formula, space group, case, theory, remark, result
InGaP2 (001) covered by Ni3Si, -, -, ML-r2SCAN with HSE06 band edges, this method failed a lab check, Φ_Bn 0.86 eV
1L MoS2–Ti0.4Hf0.6O2 interface, -, -, ML-r2SCAN with hybrid band edges, a learned potential made the glass; this method failed a lab check, ΔE_c (barrier for electrons) 1.32 eV
"a-SiCaBOxNy (Si:Ca:B = 71:18:11, O:N = 42:58)", -, -, ML-r2SCAN+rVV10, a learned potential made the glass, volumetric mass density 2.74 g/cm3
tetragonal BaTiO3 (210)/monoclinic VS4 (11-1) stack, -, -, ML-r2SCAN+rVV10 with HSE06 band edges, -, valence band offset of BaTiO3 with respect to VS4 -1.72 eV
MnCaAs2, "P4/nmm, no. 129", -, ML-DFT (PBEsol), -, electron-phonon resistivity at 300 K 39.8 uOhm cm
RbK2SnSb3, Cm, -, ML-r2SCAN+rVV10, -, bare plasma frequency ω_pl 0.27 eV
AlAuMg, "P-62m, no. 189", "Au_Al + Al_Au antisite pair, charge: 0", ML-r2SCAN meta-GGA, -, site-exchange energy for two neighboring atoms 0.99 eV
CdMnGaO4, R3m, Cl on O's site, ML-r2SCAN with HSE06 band edges, further charges may be stable, charge-state transition level (+/0) referenced to the VBM 1.96 eV